The (110) surface of K2In2SiS6 (P4mm) was studied in ML-DFT (r2SCAN), where its ionisation energy equals 4.58 eV. Within ML-r²SCAN+rVV10, tetragonal CsNaMg2Bi2(111) (#99) is found to have an ionisation energy of 3.25 eV. Within ML-DFT (r2SCAN), cubic MgZn3S4(110) (#215) is found to have an ionisation energy of 6.45 eV. orthorhombic BaMgO2(001) (#62) was studied in ML-r²SCAN+rVV10, where its ionisation energy equals 5.04 eV. tetragonal Lu2TeO5(211) (#87) was studied in ML-DFT (r2SCAN), where its ionisation energy equals 5.58 eV. monoclinic Na2SrMnP2O8(010) (#14) was studied in ML-r²SCAN+U, where its ionisation energy equals 5.17 eV. Within ML-r²SCAN+rVV10, hexagonal SrCoOS(10-10) (#186) is found to have an ionisation energy of 4.41 eV. Within ML-DFT (r2SCAN), trigonal Ba9Zr8SnO27(20-21) (#162) is found to have an ionisation energy of 4.64 eV. Within ML-DFT (r2SCAN), tetragonal cadmium aluminum selenide(100) (#82) is found to have an ionisation energy of 6.19 eV. Within ML-r²SCAN+rVV10, orthorhombic C5H3Br2N(111) (#62) is found to have an ionisation energy of 6.06 eV. The (001) surface of KCaYCl6 (P21) was studied in ML-DFT (r2SCAN), where its ionisation energy equals 7.55 eV. Within ML-r²SCAN+U, the (010) surface of SrNiF4 (Cmc21) is found to have an ionisation energy of 7.39 eV.